ZnTiRuO₆(061) surface (space group Cmmm, no. 65) / ML-r²SCAN / surface energy γ: 0.7 J m-2
BaBe₈As₂P₄ (space group I4̄m2, no. 119) / ML-r²SCAN+rVV10 / hole effective mass: 0.4 mₑ
Mg2Au on GaN(10-10) / ML-r²SCAN with HSE06 band edges (remark: this method failed a lab check) / electron barrier height: 1.2 eV
Na₅Al₁₀Nb₃V₂N₂₀ (space group P2₁, no. 4) / ML-r²SCAN / static dielectric constant κ: 12
PdPt₅ (space group F4̄3m, no. 216) / ML-r²SCAN / predicted band-gap energy: 0.0 eV
amorphous As–Te–S (43 at.% As, 30 at.% Te and 27 at.% S) / ML-r²SCAN with HSE06's shift (remark: a learned potential made the glass; this method failed a lab check) / predicted optical band gap (Tauc): 1.0 eV
Hf₃Zn₃O(111) surface (space group Fd3̄m, no. 227) / ML-r²SCAN / surface energy γ: 1.7 J m-2
Mg(0001)/LiCl(001) (rock salt type) interface / ML-r²SCAN+rVV10 (remark: this method failed a lab check) / interface separation energy: 0.2 J m-2
BaLa₃Ge₃IrPt (space group I4mm, no. 107) / ML-PBEsol + spin-orbit coupling / resistivity ρ at 300 K: 116 uOhm cm
Al₆In₂Ga₂SiTe₁₇ (space group Fdd2, no. 43) / ML-r²SCAN+rVV10 / bulk elastic modulus: 26 GPa
amorphous Ge11Te81Se8 / ML-r²SCAN+rVV10 (remark: a learned potential made the glass) / mass per unit volume: 5.5 g cm⁻³
amorphous As43Sb23Te34 / ML-r²SCAN with HSE06's shift (remark: a learned potential made the glass; this method failed a lab check) / predicted optical band gap (Tauc): 0.5 eV
CaZrSiF₂ (space group P3m1, no. 156) / ML-r²SCAN (remark: without LO-TO splitting) / top zone-centre optical mode: 378 1/cm
Hg₀.₁₂₅Cd₀.₈₇₅Te/Hg₀.₃₇₅Cd₀.₆₂₅Se₀.₅₆₂₅Te₀.₄₃₇₅ heterojunction on Hg₀.₂₅Cd₀.₇₅Te(001) / ML-HSE06 + spin-orbit coupling (remark: this method failed a lab check) / conduction band offset of Hg₀.₃₇₅Cd₀.₆₂₅Se₀.₅₆₂₅Te₀.₄₃₇₅ with respect to Hg₀.₁₂₅Cd₀.₈₇₅Te: -0.7 eV
amorphous Ta71Sb29 oxynitride with 28% N / ML-HSE06 (remark: a learned potential made the glass) / predicted E_gap (incl. tail states): 3.1 eV
Sr₈NiTi₆RhO₂₄ (space group P4/mmm, no. 123) / ML-r²SCAN / bulk elastic modulus: 179 GPa
Y5Ga2Co6Ni2 (space group Pmma) / ML-r²SCAN, quasi-harmonic to first order / average linear CTE at 300 K (r2SCAN): 12 ppm/°C
TaBeC (space group C2/m), (101) surface / ML-r²SCAN / E_vac − E_F: 4.0 eV
BiMnTeO₆ (space group P4₂nm, no. 102) / ML-r²SCAN+U / bulk elastic modulus: 149 GPa
KTa₀.₅Nb₀.₅O₃/NaSbO₃ heterojunction on LSAT(001) / an ML model of a dielectric-dependent hybrid + spin-orbit coupling (remark: this method failed a lab check) / conduction band offset of NaSbO₃ with respect to KTa₀.₅Nb₀.₅O₃: -0.5 eV
AlTc₃O₇ (space group P1̄, no. 2) / ML-r²SCAN+U / hole effective mass: 4 mₑ
Mn₅Ru₆Si (space group Immm, no. 71) / ML-r²SCAN / predicted band-gap energy: 0.0 eV
Sr4CaRu3O12 (space group Im-3m), Ru and Ca on each other's sites, charge: 0 / ML-r²SCAN / energy cost of swapping two nearby atoms: 1.7 eV
amorphous Fe–Ta (82 at.% Fe and 18 at.% Ta) / ML-r²SCAN (remark: a learned potential made the glass; the modulus is about 15% above a fully relaxed glass's) / Young modulus: 151 GPa
Rb2CdSnI4Br2 (space group P-1) / ML-r²SCAN+rVV10 / effective mass of electrons: 0.5 mₑ
In₀.₁₂₅Al₀.₇₅Ga₀.₁₂₅N/Al₀.₄₃₇₅Ga₀.₅₆₂₅N heterojunction on AlN(0001) / ML-HSE06 + spin-orbit coupling (remark: this method failed a lab check) / valence band offset of In₀.₁₂₅Al₀.₇₅Ga₀.₁₂₅N with respect to Al₀.₄₃₇₅Ga₀.₅₆₂₅N: 0.0 eV
La₅Mn₄Fe (space group P4/mmm, no. 123) / ML-r²SCAN / unscreened plasma frequency: 2.6 eV
Sn(101)/single-layer phosphorene / ML-r²SCAN+rVV10 / rigid work of separation: 0.5 J m-2
Ca₂RuIrGe₂ (space group Ibam, no. 72) / ML-r²SCAN / unscreened plasma frequency: 2.7 eV
Sr₃Nb₄O₁₂(211) surface (space group Im3̄m, no. 229) / ML-r²SCAN / surface energy γ: 1.3 J m-2
ScAl₇Cr₁₂O₄₈ (space group Amm2, no. 38) / ML-r²SCAN / bulk elastic modulus: 43 GPa
KFeSi₂O₆ (space group C2/c, no. 15) / ML-r²SCAN+U / hole effective mass: 5 mₑ